## In2SbTe5 (I4/mmm)
ML-r2SCAN+rVV10 results
interband ε2 (1.5 eV): 23.7

## orthorhombic V<sub>3</sub>GeRu<sub>4</sub>O<sub>16</sub> (Cmcm, no. 63)
ML-r²SCAN results
Curie Weiss temperature: -15 K